Estimates from a network trained on simulations for possibly hypothetical materials (not first-principles results).

ZrRh5Al4 (space group P4/mmm)
functional: ML-DFT-r2SCAN
formation energy: -1.09 eV per atom

amorphous Ge₀.₁₃As₀.₁₇Sb₀.₄₉Te₀.₂₁
functional: ML-r2SCAN with HSE06's shift
remark: a learned potential made the glass; this method failed a lab check
predicted Tauc gap: 0.28 eV

monoclinic BeTh(PO₄)₂ (space group C2/c)
functional: ML-DFT-r2SCAN
remark: without LO-TO splitting
highest zone-center phonon frequency: 1177 cm⁻¹

rhombohedral MgRu(CO₃)₂ (space group R-3)
functional: ML-DFT-HSE06
predicted band gap: 3.57 eV

rhombohedral Fr₂SbNbO₆ (space group R3m), (0001) surface
functional: ML-DFT-r2SCAN
surface energy: 0.33 J/m²

Pm-3m MgAu(110) on P31c Si3N4(10-10)
functional: ML-r2SCAN+rVV10
remark: this method failed a lab check
work of separation: 2.25 J/m²

orthorhombic DyPoI (space group Pmmn)
functional: ML-DFT-HSE06
remark: 4f levels left out
predicted band gap: 1.66 eV

orthorhombic Ca₂Si₅O₁₂ (space group Ima2)
functional: ML-DFT-r2SCAN
static dielectric constant: 6.6